Calculated results with some random noise added

approximate hybrid DFT (HSE06) gives the Ba<sub>Hf</sub>-Y<sub>Hf</sub> associate in monoclinic hafnium oxide (P2<sub>1</sub>/c) a binding energy (positive if they attract) (Ba_Hf(-2) + Y_Hf(-1) → Ba_Hf–Y_Hf(-3)) of -0.28 eV.
approximate hybrid DFT (HSE06) gives the Be<sub>Al</sub>-Ca<sub>Al</sub> associate in aluminum nitride (AlN) (remark: the host may rearrange around Be_Al–Ca_Al(+1)) a binding energy (positive if they attract) (Be_Al(0) + Ca_Al(+1) → Be_Al–Ca_Al(+1)) of 0.77 eV.
approximate hybrid DFT (HSE06) gives the Sn<sub>Ga</sub>-F<sub>i</sub> associate in gallium nitride (GaN) (remark: F_i can rearrange into a lower defect) a binding energy (positive if they attract) (Sn_Ga(+1) + F_i(-1) → Sn_Ga–F_i(0)) of 0.58 eV.
approximate hybrid DFT (HSE06) predicts that the Ta<sub>Hf</sub>-Y<sub>Hf</sub> associate in ordered Hf<sub>0.5</sub>Zr<sub>0.5</sub>O<sub>2</sub> (Pc) (alloy in an ordered configuration) has a binding energy (positive if they attract) (Ta_Hf(+1) + Y_Hf(0) → Ta_Hf–Y_Hf(+1)) of -0.14 eV.